Zn2PdPtCu2Mg2 (space group P-4m2) by ML-DFT-r2SCAN => CIELAB lightness 86.5
orthorhombic Zn5Au3 (space group Cmmm, orthorhombic) by ML-DFT-r2SCAN => CIELAB lightness 90.7
tetragonal YCu9Co4 (space group I4/mcm, tetragonal) by ML-DFT-r2SCAN => CIELAB lightness 81.9
cubic La3Pt4Al4 (space group I-43m, cubic) by ML-DFT-r2SCAN => CIELAB lightness 77.1